Q: What does ML-r2SCAN meta-GGA give for La3Ni3Ga in Cmcm, #63?
A: The longitudinal sound speed is 3.34 km/s.

Q: What does ML-r2SCAN meta-GGA give for AgPd4Al in Cmmm, #65?
A: The longitudinal sound speed is 4.65 km/s.

Q: What does ML-r2SCAN meta-GGA give for AgZn3Al3 in P63/m?
A: The longitudinal sound speed is 4.46 km/s.

Q: What does ML-r2SCAN meta-GGA give for LaZn5In2Cu9 in Cmcm, #63?
A: The longitudinal sound speed is 4.42 km/s.

Task: estimate the ML-r2SCAN meta-GGA result for Sc2Ni4GeP3 in P4mm, #99.
Answer: longitudinal sound speed 6.55 km/s

Task: estimate the ML-r2SCAN meta-GGA result for La3RuPd2 in P4/mmm, #123.
Answer: longitudinal sound speed 3.49 km/s

Q: What does ML-r2SCAN meta-GGA give for Zr2Pd4BeAl in P-3m1, #164?
A: The longitudinal sound speed is 5.23 km/s.

Task: estimate the ML-r2SCAN meta-GGA result for Ca2V3Ge2 in C2/m, #12.
Answer: longitudinal sound speed 5.14 km/s

Q: What does ML-r2SCAN meta-GGA give for CaAgBa4Al2 in R-3m, #166?
A: The longitudinal sound speed is 2.90 km/s.

Task: estimate the ML-r2SCAN meta-GGA result for Mn2Al6MoPt3Rh6 in F222, #22.
Answer: longitudinal sound speed 5.54 km/s

Task: estimate the ML-r2SCAN meta-GGA result for Zr3SnB in Cmcm.
Answer: longitudinal sound speed 5.77 km/s

Task: estimate the ML-r2SCAN meta-GGA result for Sc6MnIn2CoNi3 in P-62m, #189.
Answer: longitudinal sound speed 5.06 km/s